# ML estimates for materials that may not exist

ML-r2SCAN+rVV10 run on KFrPu2Cl8 [P2/m] finished: distance to the next valence band of its spin = 0.029 eV
ML-r2SCAN+U+rVV10 run on Li2MnBr3F [I-42d] finished: distance to the next valence band of its spin = 0.041 eV
ML-r2SCAN+rVV10 run on LaFe3O4Br4 [Amm2] finished: distance to the next valence band of its spin = 0.060 eV
ML-r2SCAN+U run on KCuRh2O4 [P-3m1] finished: distance to the next valence band of its spin = 0.004 eV